Values estimated by a neural network for real and hypothetical materials (not simulated directly):

Calculations on Ni2Ge on Si(110) with ML-DFT-r2SCAN yield an interfacial energy σ of 0.25 J/m^2.